Q: What does an ML model of a learned potential give for amorphous Ge0.77Al0.14Y0.09O1.89?
A: The density is 3.44 g cm⁻³.

Q: What does an ML model of a learned potential give for amorphous Ga0.15As0.47Te0.15Se0.23?
A: The density is 4.80 g cm⁻³.